ML estimates for possibly hypothetical materials (not first-principles results):

Re(0001)–1L MoS<sub>2</sub> interface by ML-r²SCAN+rVV10 with HSE06 band edges (remark: this method failed a lab check) → electron barrier 0.6 eV
monolayer arsenene on IrO2(110) by ML-r²SCAN+rVV10 → unrelaxed work of separation 2.1 J/m²
tetragonal Cs<sub>2</sub>HgO<sub>2</sub>(001) on top of monoclinic TaON(11-1) by ML-r²SCAN+rVV10 with HSE06 band edges → valence offset (film less substrate) 2.4 eV
monoclinic Zn<sub>2</sub>Sn<sub>2</sub>AsP<sub>3</sub> (space group C2), sulfur-for-phosphorus substitution, at the defect's most favorable μ limit by ML-r²SCAN with HSE06 band edges (remark: further charges may be stable) → formation energy with Fermi level in mid gap 0.8 eV
triclinic Na<sub>2</sub>Sb<sub>5</sub>O<sub>3</sub>(SCN)<sub>2</sub>F<sub>9</sub> (space group P-1) by ML-r²SCAN+rVV10 → mean electron mass 2.7 electron masses
Na(110) on Nb2O5(111) (B-type pentoxide structure) by ML-r²SCAN+rVV10 with HSE06 band edges → electron barrier 0.2 eV
orthorhombic ScFe<sub>2</sub>CP (space group Cmcm) by ML-r2SCAN → predicted band gap 0.0 eV
amorphous Si84Ag11Li5 oxide by ML-r²SCAN+rVV10 (remark: a learned potential made the glass) → formation energy -2.8 eV/atom